## Nb$_4$CoGe (P4/mmm, no. 123)
ML-r2SCAN results
states at Fermi level: 0.71 per eV per atom

## Sc8Ge3Sb3 (C2)
ML-r2SCAN+rVV10 results
states at Fermi level: 0.68 per eV per atom

## Rh$_2$CrIn (P4/mmm, no. 123)
ML-r2SCAN results
states at Fermi level: 0.62 per eV per atom

## KTb$_3$Te$_4$ (P6$_3$/mmc, no. 194)
ML-r2SCAN results
states at Fermi level: 0.376 per eV per atom

## Ba$_4$Au$_5$Ge$_2$ (P2/m, no. 10)
ML-r2SCAN results
states at Fermi level: 0.422 per eV per atom

## KNb$_9$Al$_{12}$Sb$_6$ (P$\bar{3}$1m, no. 162)
ML-r2SCAN+rVV10 results
states at Fermi level: 0.349 per eV per atom

## La$_4$Pt$_3$Au$_5$ (Pm, no. 6)
ML-r2SCAN results
states at Fermi level: 0.466 per eV per atom

## Sc$_6$Mn$_4$Sn$_2$B$_5$Pb$_3$ (R3m, no. 160)
ML-r2SCAN+rVV10 results
states at Fermi level: 0.404 per eV per atom

## Ba$_2$PdGa$_2$ (C2/m, no. 12)
ML-r2SCAN results
states at Fermi level: 0.65 per eV per atom

## Nb2Mo5InB2 (P4/mbm)
ML-r2SCAN results
states at Fermi level: 0.583 per eV per atom

## Er3GaSe2 (Im-3m)
ML-r2SCAN+rVV10 results
states at Fermi level: 0.211 per eV per atom

## ordered Ba$_{0.25}$Ca$_{0.75}$Mg$_2$ (P3m1, no. 156)
ML-r2SCAN results
states at Fermi level: 0.65 per eV per atom

## Y$_2$B$_3$O (Pmm2, no. 25)
ML-r2SCAN results
states at Fermi level: 0.234 per eV per atom

## LiCoP (P4/nmm, no. 129)
ML-r2SCAN+rVV10 results
states at Fermi level: 0.481 per eV per atom

## Ti$_6$AlP$_2$ (P$\bar{6}$2m, no. 189)
ML-r2SCAN results
states at Fermi level: 0.367 per eV per atom

## Rh2AlSb (P21/c)
ML-r2SCAN results
states at Fermi level: 0.331 per eV per atom